Neural-network predictions:

Compound & Space group & Theory & ħω_p [eV] \\
\hline
Fe$_{3}$Ru$_{2}$ & C2/m, No. 12 & ML-r2SCAN & 3.61 \\